{"formula": "CrBeEr₃S₇", "sg": "P1̄", "xc": "ML-HSE06", "remark": "4f levels left out", "estimated energy band gap [eV]": 2.13}
{"formula": "CaBaSi", "sg": "P6̄2m", "xc": "ML-PBEsol", "ρ(300 K) [μΩ-cm]": 127}